| Formula | Functional | Remark | Work of separation [J/m²] |
|---|---|---|---|
| DyCl₃(021) (Cmcm) deposited on SnTe(110) (Fm-3m), lattice match 2 | ML-r²SCAN+rVV10 | this method failed a lab check | 0.2 |
| I4/mmm NbGa3(112) on Pmmn Ag3Sn(001) | ML-r²SCAN+rVV10 | this method failed a lab check | 1.9 |
| TlInSe₂(110) (I4/mcm) deposited on SrGeTeO₆(11-20) (P312), lattice match 2 | ML-r²SCAN+rVV10 | this method failed a lab check | 0.6 |
| TbNiSb(110) (F-43m) deposited on WO₃(001) (P4/nmm), lattice match 2 | ML-r²SCAN+rVV10 | this method failed a lab check | 1.6 |
| P63/mmc Ti2AlN(0001) on P63/mmc Nb2AlC(0001) | ML-r²SCAN+rVV10 | this method failed a lab check | 5.4 |
| ScSb(100) (Fm-3m) deposited on CdSe(100) (F-43m) | ML-r²SCAN+rVV10 | this method failed a lab check | 0.8 |
| P-3m1 Sc2C(10-10) on P63/mmc Ru(0001) | ML-r²SCAN+rVV10 | this method failed a lab check | 3.6 |
| P-3m1 HfS2(0001) on P63/mmc SrAgP(0001) | ML-r²SCAN+rVV10 | this method failed a lab check | 0.9 |
| Fm-3m LaS(100) on P-3m1 La2O3(0001) | ML-r²SCAN+rVV10 | this method failed a lab check | 0.9 |
| In(101) (I4/mmm) deposited on Mn₂Au(110) (I4/mmm), lattice match 3 | ML-r²SCAN+rVV10 | this method failed a lab check | 1.9 |
| NaCl(110) (Fm-3m) deposited on AlWO₄(20-1) (C2/m) | ML-r²SCAN+rVV10 | this method failed a lab check | 0.4 |
| Y₃Al₅O₁₂(110) (Ia-3d) deposited on ZnSe(110) (F-43m), lattice match 2 | ML-r²SCAN+rVV10 | this method failed a lab check | 1.2 |
| Cu₁₅Si₄(110) (I-43d) deposited on Zr(0001) (P6₃/mmc) | ML-r²SCAN+rVV10 | this method failed a lab check | 3.7 |
| Ag₂SiS₃(10-1) (P2₁/c) deposited on MoO₃(100) (Pnma) | ML-r²SCAN+rVV10 | this method failed a lab check | 0.3 |
| SrAgP(10-14) (P6₃/mmc) deposited on CdS(10-10) (P6₃mc) | ML-r²SCAN+rVV10 | this method failed a lab check | 1.0 |
| Pm-3n W(110) on Fm-3m Li2S(110) | ML-r²SCAN+rVV10 | this method failed a lab check | 1.7 |
| TaB₂(0001) (P6/mmm) deposited on NbSi₂(10-11) (P6₂22) | ML-r²SCAN+rVV10 | this method failed a lab check | 4.5 |
| InGaP₂(001) (P-4m2) [zincblende (100)] deposited on Si(100) (Fd-3m) | ML-r²SCAN+rVV10 | this method failed a lab check | 1.9 |
| TaO₂(100) (P4₂/mnm) deposited on LaGa₂(10-11) (P6/mmm) | ML-r²SCAN+rVV10 | this method failed a lab check | 1.5 |
| Fm-3m HoTe(100) on R-3m Sb(0001) | ML-r²SCAN+rVV10 | this method failed a lab check | 0.7 |
| CsPbBr₃(110) (Pm-3m) deposited on TeO₂(110) (P4₁2₁2) | ML-r²SCAN+rVV10 | this method failed a lab check | 0.4 |
| KPrS₂(10-14) (R-3m) deposited on CdTe(110) (F-43m) | ML-r²SCAN+rVV10 | this method failed a lab check | 0.4 |
| GaN(100) (F-43m) deposited on BaWO₄(001) (I4₁/a) | ML-r²SCAN+rVV10 | this method failed a lab check | 2.2 |
| YIr₂(110) (Fd-3m) deposited on HfO₂(001) (P4₂/nmc) | ML-r²SCAN+rVV10 | this method failed a lab check | 2.2 |
| RbLuS₂(0001) (R-3m) deposited on SiS₂(010) (Ibam) | ML-r²SCAN+rVV10 | this method failed a lab check | 0.1 |
| BaTe(100) (Fm-3m) deposited on Ga₂Te₅(101) (I4/m) | ML-r²SCAN+rVV10 | this method failed a lab check | 0.4 |
| CaPtO₃(110) (Cmcm) deposited on RbGeI₃(100) (Pm-3m), lattice match 3 | ML-r²SCAN+rVV10 | this method failed a lab check | 1.3 |
| NaCl(100) (Fm-3m) deposited on CdS(100) (F-43m), lattice match 2 | ML-r²SCAN+rVV10 | this method failed a lab check | 0.4 |
| NbB₂(10-11) (P6/mmm) deposited on BaS(100) (Fm-3m), lattice match 2 | ML-r²SCAN+rVV10 | this method failed a lab check | 0.8 |
| NaInSe₂(11-20) (R-3m) deposited on BaAu₂O₄(110) (I4₁/a) | ML-r²SCAN+rVV10 | this method failed a lab check | 1.3 |
| Mo(100) (Im-3m) deposited on KH(100) (Fm-3m) | ML-r²SCAN+rVV10 | this method failed a lab check | 1.1 |
| LuS(100) (Fm-3m) deposited on BaO(100) (Fm-3m) | ML-r²SCAN+rVV10 | this method failed a lab check | 1.0 |